1. Ca6Ni5O15 (space group P21, No. 4), at 300 K: ML-r2SCAN+U κ_lat without phonon-isotope scattering 3.2 W/m-K
2. HfO2–crystalline Hf3NbN4 interface, with 4.5 interfacial O atoms per nm²: ML-r2SCAN (remark: a learned potential made the glass) unrelaxed interfacial separation energy per unit area 5.3 J/m2